As discussed, the ML-estimated C44 of TaB12 is 250 gigapascals.